formula, symmetry, case, functional, remark, result
Ca2La6MgPt3O18, P2/c, -, ML-r²SCAN, -, m_h* 3.5 m_e
K8CrAu7Br24, "R3c, no. 161", -, ML-r²SCAN+rVV10, -, shear elastic modulus 6.0 GPa
Au, -, isolated In solute atom, ML-r²SCAN, -, ΔH_sol (elemental solute reference) -0.61 eV
CsCaH3, "R-3m, no. 166", "(01-12) face, from the bulk band edges", ML-r²SCAN, -, ionization energy 4.10 eV
"tetragonal Ba2SnO4 (001)/tetragonal HfO2 (100) heterostructure, fit 3", -, -, ML-r²SCAN+rVV10 with HSE06 band edges, -, valence-band edge of the film above that of the substrate 0.03 eV
TaGe2, "I4/mmm, no. 139", (001) face, ML-RPBE, -, RPBE adsorption energy of H -0.08 eV
tetragonal TiAl3 (112)/orthorhombic Zn2SnO4 (001) [spinel (100)] interface, -, -, ML-r²SCAN+rVV10 with HSE06 band edges, this method failed a lab check, Schottky barrier to the conduction band -0.05 eV
hexagonal LaCu2 (0001)/trigonal MgO2H2 (0001) interface, -, -, ML-r²SCAN+rVV10 with HSE06 band edges, this method failed a lab check, Schottky barrier to the conduction band 2.42 eV
Pm3SeSr2, "C2/c, no. 15", -, ML-r²SCAN, -, electrical resistivity at 300 K 125 μΩ-cm
Ce(001) on Al2SiO5(101) (andalusite structure), -, -, ML-r²SCAN+rVV10, this method failed a lab check, ideal work of separation (W_sep) 1.39 J/m2
Ag2Cr2SiS6, C2/m, -, ML-HSE06, -, high-frequency dielectric constant 6.55
"trigonal Te (10-10)/orthorhombic Sb2Se3 (100) heterostructure, fit 2", -, -, ML-r²SCAN+rVV10 with HSE06 band edges, -, valence-band edge of the film above that of the substrate 0.79 eV
CuAlCl4, "P-42c, no. 112", Se on the Cl site (Se_Cl), ML-DD-RSH-CAM, further charges may be stable, acceptor ionization energy (-1/0) 4.25 eV
CaLaIn3S7, "P21, no. 4", P on the S site (P_S), ML-HSE06, further charges may be stable, acceptor ionization energy (-1/0) 0.99 eV
Cu7Sb2Mo3O21, "P-1, no. 2", -, ML-r²SCAN and HSE06, -, static relative permittivity 9.9
C10H24AlNO, P-1, -, ML-r²SCAN, -, static relative permittivity 3.62